Estimates for ideal, clean interfaces

Q: What does estimated r2SCAN+rVV10 give for cobalt disilicide (111) (Fm-3m) deposited on germanium dioxide (10-10) (P3_121) (remark: this method failed a lab check: work of separation)?
A: The work of separation (WoS) is 2.43 J m⁻².

Task: estimate the estimated r2SCAN+rVV10 result for Ti5Si4(001) (P4_12_12) deposited on Nb4AlC3(0001) (P6_3/mmc).
Answer: work of separation (WoS) 3.86 J m⁻²

Q: What does estimated r2SCAN+rVV10 give for P4/nmm TmOI(001) on F-43m ZnS(100)?
A: The work of separation (WoS) is 0.34 J m⁻².

Task: estimate the estimated r2SCAN+rVV10 result for MgPd(110) (Pm-3m) deposited on Y5Ge3(10-10) (P6_3/mcm).
Answer: work of separation (WoS) 2.37 J m⁻²

Task: estimate the estimated r2SCAN+rVV10 result for potassium trisulfide (010) (Cmc2_1) deposited on thallium chloride (100) (Pm-3m).
Answer: work of separation (WoS) 0.54 J m⁻²

Q: What does estimated r2SCAN+rVV10 give for BBO(11-20) (R3c) deposited on barium fluoride (111) (Fm-3m)?
A: The work of separation (WoS) is 0.64 J m⁻².

Q: What does estimated r2SCAN+rVV10 give for Pm-3m Sc3InN(110) on Fm-3m Au(100)?
A: The work of separation (WoS) is 3.05 J m⁻².

Task: estimate the estimated r2SCAN+rVV10 result for LaCuO3(10-14) (R-3c) deposited on praseodymium(III) oxide (110) (Ia-3) (remark: this method failed a lab check: work of separation).
Answer: work of separation (WoS) 2.58 J m⁻²

Task: estimate the estimated r2SCAN+rVV10 result for Fm-3m Cu(111) on P4/mmm NbIr(101).
Answer: work of separation (WoS) 3.66 J m⁻²

Q: What does estimated r2SCAN+rVV10 give for samarium(0001) (P6_3/mmc) deposited on gallium nitride (10-10) (P6_3mc) (remark: this method failed a lab check: work of separation)?
A: The work of separation (WoS) is 2.83 J m⁻².

Task: estimate the estimated r2SCAN+rVV10 result for Au(111) on B-ended AlB2(0001) (aluminium diboride structure) (remark: this method has passed no lab check, and failed one on pairs that react).
Answer: interfacial cleavage energy 2.09 J m⁻²

Task: estimate the estimated r2SCAN+rVV10 result for Al3Sc(111) on BaF2(110) (fluorite structure) (remark: this method failed a lab check: a work of adhesion's change between two substrates).
Answer: interfacial cleavage energy 0.57 J m⁻²

Task: estimate the estimated r2SCAN+rVV10 result for the thallium(0001)–valentinite-structured antimony trioxide (100) interface (remark: this method failed a lab check: a work of adhesion's change between two substrates).
Answer: interfacial cleavage energy 0.22 J m⁻²

Q: What does estimated r2SCAN+rVV10 give for calcium stannate (0001) (R-3) deposited on lanthanum ferrite (110) (Pnma)?
A: The work of separation (WoS) is 1.36 J m⁻².

Task: estimate the estimated r2SCAN+rVV10 result for the beryllium(0001)–tungsten carbide-structured molybdenum monocarbide (10−11) interface (remark: this method has passed no lab check, and failed one on pairs that react).
Answer: interfacial cleavage energy 3.95 J m⁻²

Q: What does estimated r2SCAN+rVV10 give for I4/mmm La2O2Te(101) on P4/nmm LaOCl(001)?
A: The work of separation (WoS) is 0.39 J m⁻².

Task: estimate the estimated r2SCAN+rVV10 result for lutetium titanate (110) (Fd-3m) deposited on VFeSb(110) (F-43m).
Answer: work of separation (WoS) 1.31 J m⁻²

Task: estimate the estimated r2SCAN+rVV10 result for lanthanum(111) (Fm-3m) deposited on tin monoxide (001) (P4/nmm) (remark: this method failed a lab check: work of separation).
Answer: work of separation (WoS) 0.93 J m⁻²

Q: What does estimated r2SCAN+rVV10 give for ThGe(100) (Fm-3m) deposited on Y2BiO2(001) (I4/mmm)?
A: The work of separation (WoS) is 1.83 J m⁻².

Task: estimate the estimated r2SCAN+rVV10 result for strontium metatantalate (001) (Pnma) deposited on gallium arsenide (110) (F-43m).
Answer: work of separation (WoS) 0.56 J m⁻²

Task: estimate the estimated r2SCAN+rVV10 result for cadmium(0001) (P6_3/mmc) deposited on lutetium(10-11) (P6_3/mmc).
Answer: work of separation (WoS) 2.1 J m⁻²

Q: What does estimated r2SCAN+rVV10 give for aluminum arsenide (100) (F-43m) deposited on barium stannate (100) (Pm-3m)?
A: The work of separation (WoS) is 2.19 J m⁻².

Q: What does estimated r2SCAN+rVV10 give for BaNbO3(100) (Pm-3m) deposited on Co2Al9(001) (P2_1/c)?
A: The work of separation (WoS) is 2.08 J m⁻².

Q: What does estimated r2SCAN+rVV10 give for beryllium telluride (111)B (F-43m) deposited on magnesium bromide (0001) (P-3m1)?
A: The work of separation (WoS) is 0.21 J m⁻².

Q: What does estimated r2SCAN+rVV10 give for I4/mcm TiSb2(101) on P63/mmc Ta2AlC(0001)?
A: The work of separation (WoS) is 3.54 J m⁻².

Q: What does estimated r2SCAN+rVV10 give for R-3m Y2C(10-14) on Pm-3n Nb3Au(110)?
A: The work of separation (WoS) is 2.86 J m⁻².

Task: estimate the estimated r2SCAN+rVV10 result for aluminum(100) (Fm-3m) deposited on Co2MnSi(111) (Fm-3m).
Answer: work of separation (WoS) 4.3 J m⁻²

Q: What does estimated r2SCAN+rVV10 give for scandium monogermanide (010) (Cmcm) deposited on niobium disilicide (0001) (P6_222)?
A: The work of separation (WoS) is 2.79 J m⁻².

Q: What does estimated r2SCAN+rVV10 give for TiAl(101) on Ta-ended TaN(0001) (ε-TaN structure) (remark: this method has passed no lab check, and failed one on pairs that react)?
A: The interfacial cleavage energy is 4.94 J m⁻².

Task: estimate the estimated r2SCAN+rVV10 result for Nb3Pt(110) (Pm-3n) deposited on PrMg2(110) (Fd-3m).
Answer: work of separation (WoS) 3.44 J m⁻²

Q: What does estimated r2SCAN+rVV10 give for calcium telluride (100) (Fm-3m) deposited on red lead (110) (Pbam)?
A: The work of separation (WoS) is 0.5 J m⁻².

Q: What does estimated r2SCAN+rVV10 give for Ge4As2Te7(0001) (R-3m) deposited on Sb2Te2Se(0001) (R-3m)?
A: The work of separation (WoS) is 0.33 J m⁻².